A fitted model's guesses

Crystal  Space group  Case  Functional  Remark  Result
K<sub>2</sub>TcI<sub>2</sub>Br<sub>4</sub>  C2/m  -  ML-HSE  -  estimated bandgap energy 2.23 eV
Ni(111) on MoSi2(110) (molybdenum disilicide structure)  -  -  ML-r2SCAN+rVV10  this method failed a lab check  work of separation W<sub>sep</sub> 4.52 J m-2
Ni6BeZnGa4  P4mm  (103) surface  ML-GGA-PBEsol  -  surface formation energy 1.56 J m-2
SiO<sub>2</sub>-La<sub>2</sub>O<sub>3</sub>-MgO glass (molar ratio 75.4:19.8:4.8)  -  -  an ML model of a learned potential  -  volumetric mass density 3.76 g/cm³